formula; method; remark; valence band discontinuity ΔEv (positive if higher in Zn0.8125Mg0.1875Se) [eV]
Zn0.8125Mg0.1875Se/In0.25Al0.75As0.875Sb0.125 on GaAs(001); ML-HSE06+SOC; this method failed a lab check; -1.10